Machine-learning estimates, not calculations

1. Ag(100)/ScAlN2(100) [wurtzite (11-20)] interface: surrogate r2SCAN+rVV10 (remark: this method failed a lab check: work of separation) W_sep 1.23 J/m^2
2. Fm-3m TaN(100) on P-3m1 BaMg2As2(0001): surrogate r2SCAN+rVV10 (remark: this method failed a lab check: work of separation) W_sep 0.92 J/m^2
3. interface between Al(111) and InTaO4(010) (wolframite type): surrogate r2SCAN+rVV10 (remark: this method failed a lab check: a work of adhesion's change between two substrates) W_sep 1.74 J/m^2
4. Ar(111)/Cu2CdSiTe4(001) interface: surrogate r2SCAN+rVV10 W_sep 0.14 J/m^2
5. MoP(10-11)/VN(100) interface: surrogate r2SCAN+rVV10 W_sep 2.32 J/m^2
6. P42/mnm RuO2(100) on P4/nmm PbBrF(001): surrogate r2SCAN+rVV10 (remark: this method failed a lab check: work of separation) W_sep 0.28 J/m^2
7. TaS2(0001)/ScNi2(111) interface: surrogate r2SCAN+rVV10 W_sep 2.8 J/m^2
8. ScSi(111)/Sr2Sn(100) interface: surrogate r2SCAN+rVV10 (remark: this method failed a lab check: work of separation) W_sep 1.03 J/m^2
9. V6C5(0001)/SrTl(111) interface: surrogate r2SCAN+rVV10 W_sep 2.19 J/m^2
10. RuAl(100)/RuB2(110) interface: surrogate r2SCAN+rVV10 W_sep 5.23 J/m^2
11. Nb(110)/YZn(100) interface: surrogate r2SCAN+rVV10 W_sep 3.12 J/m^2
12. Ag(111) on IrSi(011) (MnP structure): surrogate r2SCAN+rVV10 (remark: this method has passed no lab check, and failed one on pairs that react) W_sep 2.2 J/m^2
13. Fm-3m ScSe(100) on Fm-3m Na2Se(110): surrogate r2SCAN+rVV10 (remark: this method failed a lab check: work of separation) W_sep 0.37 J/m^2
14. Pd3Te2(110)/Ti2O(0001) interface: surrogate r2SCAN+rVV10 W_sep 4.13 J/m^2
15. Im-3m W(100) on Pm-3m LuPd(100): surrogate r2SCAN+rVV10 W_sep 3.89 J/m^2
16. Ru(10-11)/Ca3SiO(100) interface: surrogate r2SCAN+rVV10 (remark: this method failed a lab check: work of separation) W_sep 2.03 J/m^2
17. ZnO(10-10)/monoclinic HfZrO4(10-2) [ferroelectric hafnia (210)] interface: surrogate r2SCAN+rVV10 W_sep 1.65 J/m^2
18. Fddd TiSi2(111) on F-43m InSb(110): surrogate r2SCAN+rVV10 (remark: this method failed a lab check: work of separation) W_sep 0.93 J/m^2
19. Nb4N5(100)/Cu(111) interface: surrogate r2SCAN+rVV10 W_sep 2.11 J/m^2
20. HfIr3(111)/ScPO4(110) interface: surrogate r2SCAN+rVV10 (remark: this method failed a lab check: work of separation) W_sep 1.49 J/m^2
21. Pm-3m VTc(110) on I-42d CuInSe2(110): surrogate r2SCAN+rVV10 (remark: this method failed a lab check: work of separation) W_sep 2.34 J/m^2
22. I-42d ZnGeP2(100) on I41/a SrMoO4(001): surrogate r2SCAN+rVV10 W_sep 0.47 J/m^2
23. Ti3AlC(100)/Y2C3(100) interface: surrogate r2SCAN+rVV10 W_sep 3.14 J/m^2
24. GdAlO3(100)/K2Se3(100) interface: surrogate r2SCAN+rVV10 W_sep 0.75 J/m^2
25. Hf(10-11)/NbRu(110) interface: surrogate r2SCAN+rVV10 W_sep 4.68 J/m^2
26. Ti2O(0001)/Nb5N6(0001) interface: surrogate r2SCAN+rVV10 W_sep 2.74 J/m^2
27. Ti3AlC2(0001)/Ta6S(100) interface: surrogate r2SCAN+rVV10 W_sep 3.92 J/m^2
28. Pm-3m TiTc(110) on Pca21 HfO2(110): surrogate r2SCAN+rVV10 (remark: this method failed a lab check: work of separation) W_sep 2.34 J/m^2
29. LaSF(001)/rhombohedral Al2O3(0001) interface: surrogate r2SCAN+rVV10 W_sep 1.11 J/m^2
30. CrB4(100)/MgGeP2(100) interface: surrogate r2SCAN+rVV10 (remark: this method failed a lab check: work of separation) W_sep 2.92 J/m^2
31. YB2(10-10)/Nb4O5(201) interface: surrogate r2SCAN+rVV10 W_sep 3.07 J/m^2
32. LaCu2(10-10)/Ag3AsS4(010) interface: surrogate r2SCAN+rVV10 (remark: this method failed a lab check: work of separation) W_sep 2.84 J/m^2